formula  symmetry  method  remark  highest Γ-point phonon frequency [1/cm]
LuMnO4  P-1  ML-r2SCAN+U  without LO-TO splitting  862
KLiYb2S4  P-4m2  ML-DFT (r2SCAN)  without LO-TO splitting  355
MgZn3Sb2O9  Cmc2_1  ML-DFT (r2SCAN)  without LO-TO splitting  756
AcCe2K3S6  C2/m  ML-r2SCAN+rVV10  without LO-TO splitting  257
Mg2CuAlO5  Ima2  ML-DFT (r2SCAN)  without LO-TO splitting  774
Ru3Si  I4/mcm  ML-DFT (r2SCAN)  without LO-TO splitting  383
SrGeP2  I-42d  ML-DFT (r2SCAN)  without LO-TO splitting  381
Na2SiAg6F14  Pbca  ML-DFT (r2SCAN)  without LO-TO splitting  712
In3Gd5O  I4/mcm  ML-DFT (r2SCAN)  without LO-TO splitting  320
C6H8InO4  C2/c  ML-r2SCAN+rVV10  without LO-TO splitting  3245
Ta2Eu3O7  I4/mmm  ML-DFT (r2SCAN)  without LO-TO splitting  705
Zn2Sc2Mg3P4  P-3m1  ML-DFT (r2SCAN)  without LO-TO splitting  347
Sn2Mn2Ni3Na2O10  I-4m2  ML-DFT (r2SCAN)  without LO-TO splitting  640
CaGa2Sb2O7  R32  ML-DFT (r2SCAN)  without LO-TO splitting  882
Rb2B2P2O9  P-1  ML-DFT (r2SCAN)  without LO-TO splitting  1324
Au2InAsSe4  P1  ML-DFT (r2SCAN)  without LO-TO splitting  253
Li2ZnI4  Pnma  ML-DFT (r2SCAN)  without LO-TO splitting  265
InAlCl4  C2/c  ML-r2SCAN+rVV10  without LO-TO splitting  494
BiKSr2O6  P2_1/c  ML-DFT (r2SCAN)  without LO-TO splitting  664
AuY3S6  P-1  ML-HSEsol  without LO-TO splitting  364
OsCr3C2  P-6m2  ML-DFT (r2SCAN)  without LO-TO splitting  652
CeNa2O3  C2/c  ML-DFT (r2SCAN)  without LO-TO splitting  552
MgSmO4  I4_122  ML-r2SCAN+U  without LO-TO splitting  965
La3Pt3Ga8  Immm  ML-DFT (r2SCAN)  without LO-TO splitting  221
trirutile VTa2O6  -  ML-DFT (r2SCAN)  without LO-TO splitting  832
CuLiGeS3  Cmcm  ML-DFT (r2SCAN)  without LO-TO splitting  400
AgYbHBrF3  P4/nmm  ML-DFT (r2SCAN)  without LO-TO splitting  2137
Nb2CuO6  P-62c  ML-DFT (r2SCAN)  without LO-TO splitting  866
C12H14Br2N2O4Zn  P-1  ML-DFT (r2SCAN)  without LO-TO splitting  3375
Ca2InAlS5  Cmc21  ML-r2SCAN+rVV10  without LO-TO splitting  523
HoSF  Pnma  ML-DFT (r2SCAN)  without LO-TO splitting  439
GdNaKSbO5  P4/nmm  ML-DFT (r2SCAN)  without LO-TO splitting  748